A fitted model's guesses for possibly hypothetical materials (not first-principles results)

a-MgGeTaOx (Mg:Ge:Ta = 49:28:23)
functional: ML-r2SCAN+rVV10
remark: a learned potential made the glass
ρ: 5.2 g/cc

amorphous Y39Ba30Ga16Ti15 oxide
functional: ML-r2SCAN+rVV10
remark: a learned potential made the glass
ρ: 5.0 g/cc

a-Ba-Si-O-N (cation ratio Ba:Si = 58:42, N/(N+O) = 0.47)
functional: ML-r2SCAN+rVV10
remark: a learned potential made the glass
ρ: 4.7 g/cc

a-WSiOx (W:Si = 62:38)
functional: ML-r2SCAN+rVV10
remark: a learned potential made the glass
ρ: 4.4 g/cc

amorphous Sb71Ca29 oxide
functional: ML-r2SCAN+rVV10
remark: a learned potential made the glass
ρ: 5.1 g/cc

amorphous Si81K19 oxide
functional: ML-r2SCAN+rVV10
remark: a learned potential made the glass
ρ: 2.2 g/cc

a-Ge–As–Sb–Te (26 at.% Ge, 9 at.% As, 16 at.% Sb and 49 at.% Te)
functional: ML-r2SCAN+rVV10
remark: a learned potential made the glass
ρ: 5.6 g/cc

a-ZnSnHfMgOx (Zn:Sn:Hf:Mg = 36:28:22:14)
functional: ML-r2SCAN+rVV10
remark: a learned potential made the glass
ρ: 6.7 g/cc

amorphous Ni–Fe–Ti–B alloy (43 at.% Ni, 33 at.% Fe, 4 at.% Ti and 20 at.% B)
functional: ML-r²SCAN
remark: a learned potential made the glass
ρ: 7.7 g/cc

a-LaNbHfOx (La:Nb:Hf = 54:34:12)
functional: ML-r2SCAN+rVV10
remark: a learned potential made the glass
ρ: 6.1 g/cc

a-GaZnSnAlOx (Ga:Zn:Sn:Al = 39:30:20:11)
functional: ML-r2SCAN+rVV10
remark: a learned potential made the glass
ρ: 5.5 g/cc

a-Ag–Te–Se (21 at.% Ag, 69 at.% Te and 10 at.% Se)
functional: ML-r2SCAN+rVV10
remark: a learned potential made the glass
ρ: 6.5 g/cc

a-TaYOx (Ta:Y = 72:28)
functional: ML-r2SCAN+rVV10
remark: a learned potential made the glass
ρ: 7.3 g/cc

amorphous tantalum silicon zinc oxide (Si/(Ta+Si+Zn) = 0.1, Zn/(Ta+Si+Zn) = 0.04)
functional: ML-r2SCAN+rVV10
remark: a learned potential made the glass
ρ: 6.9 g/cc

a-Si-Al-Ca-O-N (cation ratio Si:Al:Ca = 71:24:5, N/(N+O) = 0.12)
functional: ML-r2SCAN+rVV10
remark: a learned potential made the glass
ρ: 2.5 g/cc

a-GeHfTeWOx (Ge:Hf:Te:W = 43:42:10:5)
functional: ML-r2SCAN+rVV10
remark: a learned potential made the glass
ρ: 6.3 g/cc

a-HfSiAlOx (Hf:Si:Al = 52:27:21)
functional: ML-r2SCAN+rVV10
remark: a learned potential made the glass
ρ: 6.3 g/cc

a-Al-Si-O-N (cation ratio Al:Si = 59:41, N/(N+O) = 0.5)
functional: ML-r2SCAN+rVV10
remark: a learned potential made the glass
ρ: 3.0 g/cc

a-Hf-Si-O-N (cation ratio Hf:Si = 81:19, N/(N+O) = 0.17)
functional: ML-r2SCAN+rVV10
remark: a learned potential made the glass
ρ: 8.4 g/cc

amorphous Ge26Te47Se27
functional: ML-r2SCAN+rVV10
remark: a learned potential made the glass
ρ: 5.0 g/cc

a-Bi–Sb–Se (81 at.% Bi, 12 at.% Sb and 7 at.% Se)
functional: ML-r2SCAN+rVV10
remark: a learned potential made the glass
ρ: 7.4 g/cc

a-AlLaSiHfOx (Al:La:Si:Hf = 57:25:10:8)
functional: ML-r2SCAN+rVV10
remark: a learned potential made the glass
ρ: 4.6 g/cc

amorphous Zn56Si21Ta15Sn8 oxide
functional: ML-r2SCAN+rVV10
remark: a learned potential made the glass
ρ: 5.5 g/cc

a-SnCoSe (atomic ratio Sn:Co:Se = 50:25:25)
functional: ML-r2SCAN+rVV10
remark: a learned potential made the glass
ρ: 6.5 g/cc

amorphous Zr67P33 oxynitride with 36% N
functional: ML-r2SCAN+rVV10
remark: a learned potential made the glass
ρ: 4.7 g/cc

a-GeNbTiBiOx (Ge:Nb:Ti:Bi = 50:28:14:8)
functional: ML-r2SCAN+rVV10
remark: a learned potential made the glass
ρ: 4.3 g/cc

a-TiZnSiOx (Ti:Zn:Si = 64:29:7)
functional: ML-r2SCAN+rVV10
remark: a learned potential made the glass
ρ: 4.2 g/cc

amorphous Ti79Zr13Ba8 oxide
functional: ML-r2SCAN+rVV10
remark: a learned potential made the glass
ρ: 4.3 g/cc

a-Si-Sr-B-O-N (cation ratio Si:Sr:B = 67:27:6, N/(N+O) = 0.05)
functional: ML-r2SCAN+rVV10
remark: a learned potential made the glass
ρ: 3.0 g/cc

amorphous lanthanum niobium zirconium oxide (Nb/(La+Nb+Zr) = 0.2, Zr/(La+Nb+Zr) = 0.04)
functional: ML-r2SCAN+rVV10
remark: a learned potential made the glass
ρ: 6.0 g/cc

a-HfTaAlZrOx (Hf:Ta:Al:Zr = 46:29:15:10)
functional: ML-r2SCAN+rVV10
remark: a learned potential made the glass
ρ: 7.9 g/cc

amorphous Fe–Ta–B alloy (80 at.% Fe, 4 at.% Ta and 16 at.% B)
functional: ML-r²SCAN
remark: a learned potential made the glass
ρ: 8.1 g/cc